# Approximate values from a learned model for known or invented materials

## Co2Cr7S2 in Imm2
ML-r2SCAN results
bulk modulus B: 92 GPa

## Sc3CsTe4 in P-3m1
ML-PBEsol results
bulk modulus B: 44.3 GPa